# Machine-learning estimates for possibly hypothetical materials

Calculations on Y2P3IrPd4 in P4mm with ML-r2SCAN meta-GGA yield a plasma frequency ωp of 4.0 eV.
Calculations on hexagonal ZnAl5 in No. 194 with ML-r2SCAN meta-GGA yield a plasma frequency ωp of 9.8 eV.